Estimates for ideal, clean interfaces

When Pm-3m SmRh(111) on Pm-3m Ni3Si(100) is calculated with ML-r2SCAN+rVV10, the separation work is 3.8 J/m2.
We ran ML-r2SCAN+rVV10 on I4/mcm Zr2Si(101) on Pm-3m RuAl(100) and found that its separation work is 5.1 J/m2.
When the orthorhombic hafnium digermanide (010)/orthorhombic Cu₂SnTe₃ (101) interface is calculated with ML-r2SCAN+rVV10, the separation work is 1.4 J/m2.
We ran ML-r2SCAN+rVV10 on Fd-3m SrPd2(100) on P6/mmm ZrB2(11-20) and found that its separation work is 3 J/m2.